## WOCl4 [I4, no. 79]
ML-r2SCAN+rVV10 results
ω_max: 981 cm^-1

## Sr2BiVO6 [Cmc21, no. 36]
ML-DFT-r2SCAN results
ω_max: 887 cm^-1

## Li3AgPu2Se6 [C2/m, no. 12]
ML-DFT-r2SCAN results
ω_max: 281 cm^-1

## Sm2Th2O7 [Pmn21]
ML-DFT-r2SCAN results
ω_max: 655 cm^-1